Surrogate-model predictions for materials that may not exist

Q: What does ML-r²SCAN+rVV10 with HSE06 band edges give for Al(001) on ZrSiO4(101) (zircon structure)?
A: The electron barrier is 2.01 eV.

Task: estimate the ML-DFT-r2SCAN result for an Ag$_{3}$Lu electrode on Al$_{2}$O$_{3}$ (remark: a learned potential made the glass; this method failed a lab check).
Answer: effective work function 3.70 eV

Q: What does ML-DFT-PBEsol give for the (110) surface of Ac2ScN3 (C2/c)?
A: The surface energy is 1.07 J/m².

Task: estimate the ML-DFT-r2SCAN result for monoclinic HgTa$_{4}$O$_{11}$ (#15) (remark: without LO-TO splitting).
Answer: highest zone-center phonon 943 cm⁻¹

Task: estimate the ML-DFT-r2SCAN result for Cs4P2Se9 (C2/c) (at 300 K).
Answer: isotopically pure lattice thermal conductivity 0.280 W/(m K)

Q: What does ML-HSE06+SOC give for GaP/In0.125Ga0.875P on GaP(001) (remark: this method failed a lab check)?
A: The hole barrier from the first layer into the second is -0.07 eV.

Q: What does ML-r²SCAN+rVV10 with HSE06 band edges give for cubic AlAs(110) on a monoclinic BiVO$_{4}$(11$\bar{1}$) substrate?
A: The valence offset (film less substrate) is 2.03 eV.

Q: What does ML-r²SCAN+rVV10 with HSE06 band edges give for Ru(0001)/ML arsenene (remark: this method failed a lab check)?
A: The electron barrier is 0.86 eV.

Q: What does ML-r²SCAN+U give for triclinic Hf$_{2}$ZrMnV$_{4}$N$_{12}$ (#1)?
A: The hole mass is 3.06 m_e.

Q: What does ML-DFT-r2SCAN give for the (001) surface of Gd3Si6N11 (P4bm) (from the bulk band edges)?
A: The ionization energy is 4.35 eV.

Q: What does ML-r²SCAN+rVV10 give for tetragonal Zn$_{4}$MnS$_{4}$Se (#82)?
A: The formation energy is -0.95 eV per atom.

Task: estimate the ML-DFT-HSE06 result for tetragonal BeZrN$_{2}$ (#122).
Answer: estimated band gap 3.17 eV

Task: estimate the ML-DFT-r2SCAN result for a tetragonal ScTiP(1 1 0) slab (#129).
Answer: work function 3.45 eV

Task: estimate the ML-DFT-r2SCAN result for hexagonal Au$_{3}$Ti$_{8}$N$_{6}$ (#194).
Answer: plasma frequency 2.99 eV

Task: estimate the ML-r²SCAN+U result for CrSb3(PO4)6 (R3) (remark: without LO-TO splitting).
Answer: highest zone-center phonon 1274 cm⁻¹

Q: What does ML-DFT-r2SCAN give for tetragonal Na$_{2}$Mg$_{9}$Nb$_{12}$Zn (#123)?
A: The shear modulus is 25.4 GPa.

Task: estimate the ML-r²SCAN+U result for a monoclinic Co(SO$_{4}$)$_{2}$(1 0 $\bar{1}$) slab (#5).
Answer: ionization energy 8.81 eV

Task: estimate the ML-DFT-r2SCAN result for tetragonal VSr$_{2}$YCu (#123).
Answer: bulk modulus 31.2 GPa

Q: What does ML-DFT-r2SCAN give for amorphous SiYO$_{x}$ (Si:Y = 53:47) (remark: a learned potential made the glass)?
A: The formation energy is -3.34 eV/atom.

Task: estimate the ML-DFT-r2SCAN result for the AlGaSb$_{2}$(110)/YS interface.
Answer: interface energy 0.36 J/m²

Q: What does ML-r²SCAN with HSE06's shift give for amorphous AlYSrO$_{x}$ (Al:Y:Sr = 59:28:13) (remark: a learned potential made the glass; this method failed a lab check)?
A: The estimated Tauc gap is 5.57 eV.

Q: What does ML-DFT-r2SCAN give for Y as a dilute alloying solute in molybdenum?
A: The heat of solution from its element is 1.68 eV.

Task: estimate the ML-r²SCAN+rVV10 result for two-layer NiC$_{4}$N$_{2}$H$_{8}$O$_{4}$ (remark: this method failed a lab check).
Answer: work of separation 0.549 J/m²

Q: What does ML-r²SCAN with hybrid band edges give for a P$_{2}$O$_{5}$/InAlAs$_{2}$ gate stack (remark: a learned potential made the glass; this method failed a lab check)?
A: The electron barrier is 3.48 eV.